# Properties predicted by machine learning for materials that may not exist

compound; functional; Schottky barrier to the conduction band [eV]
Pd(111)/rutile-structured MgF₂(101) interface; ML-r2SCAN+rVV10 with HSE06 band edges; 3.9